Estimates for ideal, clean interfaces

When TiTc(110) on an In₄Te₃(010) substrate is calculated with ML-estimated r2SCAN+rVV10 (remark: this method failed a lab check: work of separation), the ideal work of separation is 1.31 J/m^2. We ran ML-estimated r2SCAN+rVV10 on tetragonal GeO₂(110) on an InN(112̄0) substrate and found that its ideal work of separation is 1.17 J/m^2.